Estimates for ideal, clean interfaces

hexagonal La₁₀Si₈O₃(101̄0)/cubic NiMnSb(110) junction
functional: surrogate r2SCAN+rVV10
work of interfacial separation: 1.96 J m⁻²